Estimated by a model fitted to DFT

estimated r2SCAN+rVV10 predicts that a film of Sr(001) on MgF2(100) (remark: this method failed a lab check: a work of adhesion's change between two substrates) has an interfacial work of separation of 0.41 J/m^2.

estimated r2SCAN+rVV10 gives Pm-3m HfIr3(100) on Cmc21 Bi2SiO5(100) (remark: this method failed a lab check: work of separation) an interfacial work of separation of 3.3 J/m^2.

estimated r2SCAN+rVV10 predicts that a film of InN(10-10) on CsPbCl3(100) has an interfacial work of separation of 1.12 J/m^2.

estimated r2SCAN+rVV10 predicts that a film of LiGa(111) on NiSi2(111) has an interfacial work of separation of 1.47 J/m^2.